About these data: all values are estimated by a machine-learned model of the named method and are neither calculated nor measured. Some random noise has been added.

For the binding energy Eb (positive if bound) for neutral pair from neutral constituents for the vacancy-titanium pair (V_S–Ti_Mo) in molybdenite (molybdenum disulphide) (P6₃/mmc, #194), the surrogate HSE06 value is 1.2 eV.
Here the relaxed work of separation (cost per unit area of detaching the film, with the impurity on the more favourable face) for Ag(111) in contact with W-terminated WC(0001) across an interface containing 9.8 oxygen atoms per square nanometre (remark: this method has passed no lab check, and failed one on pairs that react) is given by surrogate r²SCAN+rVV10 as 0.8 J m-2.
Surrogate r2SCAN predicts the impurity-modified work of separation for the Pt(111)/Pt-terminated PtCoO2(0001) interface after the addition of 10.4 oxygen atoms per square nanometre (remark: not checked against measurements) to be 1.98 J m-2.
The predicted segregation energy (minimum dopant energy over interface sites minus its energy within the semiconductor) for substitutional gallium at the boundary between Si(111) and a film of Ti5Sn3 (relaxed from COD 1541129) (remark: an idealized interface), using surrogate r2SCAN, is -0.5 eV.
When the lithium–gold complex (Li$_{Ge}$–Au$_{Ge}$) in zinc-blende Si$_{0.5}$Ge$_{0.5}$ (F$\bar{4}$3m, ordered alloy) is treated with surrogate HSE06, the E$_{bind}$ (neutral pair from neutral constituents, positive means attraction) is about 0.68 eV.
Method: surrogate r2SCAN; property: work of separation after relaxation; structure: Ta2C(01-12) covered first with chlorine at a coverage of 3/4 ML and then with Os(0001) (remark: not checked against measurements); value: 0.55 J m-2.
We consider a defect pair of substitutional lanthanum and substitutional zinc in α-Ge, for which the surrogate HSE06 association energy for neutral pair from neutral constituents (positive if bound) is about 1.0 eV.
Within surrogate r2SCAN, the best-site segregation energy for one palladium atom in an interstitial position at the boundary between Ge(001) and a film of Ta (bcc) (remark: an idealized interface) comes to -2.52 eV.
[surrogate r2SCAN] The segregation energy (best interface site versus semiconductor bulk, negative values favour pile-up) for an extra hydrogen atom between lattice sites where ScSn2 meets Si(110) (remark: an idealized interface) is -1.8 eV.
If surrogate r2SCAN is used for an interstitial carbon atom sitting between the Ni4B3 film and the Si(001) surface (remark: an idealized interface), the resulting segregation energy (negative when the best interface site is more stable than a site inside the semiconductor) is -2.3 eV.
For an extra sulfur atom between lattice sites placed at the Yb3Si5-on-Ge(001) interface (remark: an idealized interface), the interface segregation energy (lowest-energy interface site minus semiconductor bulk site) expected from surrogate r2SCAN is -1.90 eV.
